A fitted model's guesses for possibly hypothetical materials (not calculations).

Crystal; Symmetry; System; Theory; Remark; Result
Ca4SrO5; C2/m, no. 12; substitutional chlorine on the oxygen site (Cl_O), in the growth regime where the defect forms most readily; ML-r2SCAN with HSE06 band edges; further charges may be stable; midgap formation energy 0.46 eV
Mo(110) on TaN-ended Ta2N(−12−11) (ε-Fe2N structure); -; -; ML-r2SCAN+rVV10; this method failed a lab check; work of separation 4.68 J/m^2
(10-10) MnSb surface; P63/mmc, no. 194; -; ML-DFT (r2SCAN); -; surface energy σ 0.79 J/m^2
MnCu2B2O6; C2/m, no. 12; T = 300 K; ML-r2SCAN+U+rVV10; -; isotopically pure lattice thermal conductivity 4.0 W/m·K
(100) MgCa3O4 surface; Pm-3m, no. 221; -; ML-r2SCAN+rVV10; -; surface energy σ 0.87 J/m^2
GaAuS2; P-1, no. 2; -; ML-DFT (r2SCAN); -; B0 23.8 GPa
ScYCs2S4; P-3m1, no. 164; -; ML-hybrid DFT (HSE06); -; estimated VBM–CBM gap 2.89 eV
(001) YSr2O3F surface; P4/nmm, no. 129; from the bulk band edges; ML-DFT (r2SCAN); -; ionization energy 4.41 eV
Al9Ga3SrO19; P63/mmc, no. 194; -; ML-DFT (r2SCAN); -; effective mass of holes 2.76 m₀
Sr2ScSb; Fm-3m, no. 225; -; ML-DFT (r2SCAN); -; ωp 2.52 eV
AlxGa1−xP (x = 0.9375)/InxGa1−xP (x = 0.1875), coherently strained to (001)-oriented Al0.5Ga0.5P; -; -; ML-HSE06 + SOC; this method failed a lab check; Ev(Al0.9375Ga0.0625P) - Ev(In0.1875Ga0.8125P) -0.64 eV
LuCrC2; P63/mmc; Cr and Lu on each other's sites, charge: 0; ML-DFT (r2SCAN); -; energy required to interchange two atoms on nearby lattice sites 3.76 eV
Au6PtPdGa4; P1, no. 1; -; ML-DFT (r2SCAN); -; estimated VBM–CBM gap 0.00 eV
bilayer NiTe; -; -; ML-r2SCAN+rVV10; this method failed a lab check; work of separation 0.607 J/m^2
I-4 zinc aluminum telluride (100)/Fd-3m silicon(111) heterointerface; -; -; ML-r2SCAN+rVV10 with HSE06 band edges; -; Ev(ZnAl2Te4) - Ev(Si) -0.36 eV
VSmO4; I41/amd, no. 141; T = 300 K; ML-DFT (r2SCAN); -; isotopically pure lattice thermal conductivity 8.9 W/m·K